Calculated results with some random noise added

4H-SiC, Cl atom occupying a C lattice site neighboring a P atom occupying a C lattice site ($\mathrm{Cl_{C}}$–$\mathrm{P_{C}}$) by approximate HSE06 → binding energy (positive if they attract) (between neutral defects) 1.02 eV
monoclinic HfO2 (P21/c), interstitial H next to interstitial N by approximate HSE06 (remark: H_i–N_i(-2) can rearrange into a lower defect; the host may rearrange around H_i–N_i(-2); H_i–N_i can rearrange into a lower defect) → transition level above valence band (0/-2) 3.27 eV
α-Al$_2$O$_3$, C atom occupying an O lattice site neighboring a Ti atom occupying an Al lattice site ($\mathrm{C_{O}}$–$\mathrm{Ti_{Al}}$) by approximate HSE06 (remark: C_O–Ti_Al(+7) may not be converged; C_O–Ti_Al(+5) may not be converged; the host may rearrange around C_O–Ti_Al(+7)) → transition level above valence band (+7/+5) 0.27 eV
AlN, B atom occupying an Al lattice site neighboring an O atom occupying a N lattice site ($\mathrm{B_{Al}}$–$\mathrm{O_{N}}$) by approximate HSE06 → binding energy (positive if they attract) (B_Al(0) + O_N(-1) → B_Al–O_N(-1)) 1.44 eV